Predictions of a model fitted to DFT for materials that may not exist (not simulated directly).

a-Hf0.9Sc0.1O1.95 on 1L-WS2 by ML-r2SCAN with hybrid band edges (remark: a learned potential made the glass; this method failed a lab check) -> conduction band offset (Hf0.9Sc0.1O1.95 relative to WS2) 1.96 eV
Ca3SO6 [P21/c], As on the S site by ML-r2SCAN with HSE06 band edges (remark: further charges may be stable) -> (0/-1) charge transition level above the VBM 1.59 eV
TiGe23N32 [P-43m] by ML-r2SCAN -> G 139 GPa
RbCuTeS3 [Pbca], 300 K by ML-r2SCAN+rVV10 -> isotopically pure lattice thermal conductivity 0.79 W m-1 K-1